These calculated values have been blurred a little, so none is exact

At the approximate HSE06 level, the P-on-Si substitution as a nearest neighbour of an interstitial H atom in Si-I shows a transition level for +2/0 relative to the VBM of 0.05 eV. At the approximate HSE06 level, the Ba_Hf-Nb_Hf pair in monoclinic HfO2 (remark: the host may rearrange around Ba_Hf–Nb_Hf(+1)) shows a thermodynamic charge transition level (+1/-1) from the valence band of 1.76 eV. At the approximate HSE06 level, the nearest-neighbour configuration of C on the N sublattice and the Fe-on-Ga substitution in wurtzite GaN shows a location of ε(0/-1) above the valence band edge of 2.2 eV. According to approximate HSE06, a single H interstitial and the O_i defect on neighbouring sites in 4H-SiC (remark: at or just beyond a band edge in HSE06) has a transition level above valence band (-1/-3) of 3.11 eV. According to approximate HSE06, a missing beryllium atom in wurtzite BeO has a ε(+1/0) − E_V of 0.94 eV. At the approximate HSE06 level, a complex of a C_O substitution and Cl at an O site in monoclinic ZrO2 (remark: the host may rearrange around C_O–Cl_O(+7); C_O–Cl_O(+7) may not be converged; a level of C_O–Cl_O may be missing) shows a transition level for +7/+4 relative to the VBM of 2.27 eV. According to approximate HSE06, the Al_Zr-Mg_Hf pair in Hf0.5Zr0.5O2 in hafnia's polar orthorhombic form, with Hf and Zr in alternate (001) planes (remark: the host may rearrange around Al_Zr–Mg_Hf(0); the host may rearrange around Al_Zr–Mg_Hf(-1); Al_Zr–Mg_Hf can rearrange into a lower defect) has a 0/-1 charge-state transition energy above the VBM of 1.37 eV. According to approximate HSE06, Li substituting for Mg in rock-salt MgO has a transition level above valence band (0/-1) of 0.43 eV. According to approximate HSE06, a Hf atom occupying an Al site next to a vacancy on the N site in wurtzite AlN [P63mc] has a location of ε(+2/+1) above the valence band edge of 2.58 eV. According to approximate HSE06, a complex of phosphorus replacing an indium atom and a V_In vacancy in zinc-blende InP [F-43m] (remark: P_In–v_In(+1) can rearrange into a lower defect; P_In–v_In can rearrange into a lower defect) has a +1/0 ionization level above the VBM of 0.54 eV. According to approximate HSE06, the Y-on-Al substitution and a single C atom replacing Al side by side in α-Al2O3 (remark: the host may rearrange around C_Al–Y_Al(+3)) has a +3/+2 level, VBM-referenced of 0.21 eV. At the approximate HSE06 level, the nearest-neighbour configuration of a single Mg atom replacing Si and substitutional C on the Si site in α-quartz SiO2 (remark: C_Si–Mg_Si can rearrange into a lower defect) shows an energy of the 0/-1 transition above the valence band top of 2.69 eV.